Task: estimate the ML-r2SCAN+rVV10 result for thallium bismuth diselenide in R-3m.
Answer: bulk modulus B0 44.4 GPa

Task: estimate the ML-r²SCAN result for Be3Cu2Ni3Sn8Sr4 in P4/nmm.
Answer: bulk modulus B0 69 GPa

Task: estimate the ML-r²SCAN result for AgAl3La2Zn4 in P-4m2.
Answer: bulk modulus B0 77 GPa

Q: What does ML-r²SCAN give for Ni5Pb in P-3m1?
A: The bulk modulus B0 is 142 GPa.